A fitted model's guesses for materials that may not exist (not simulated directly).

| Compound | Theory | Remark | n-type barrier height [eV] |
|---|---|---|---|
| monolayer PdS2 on Ag(111) | ML-r2SCAN+rVV10 with HSE06 band edges | this method failed a lab check | 0.44 |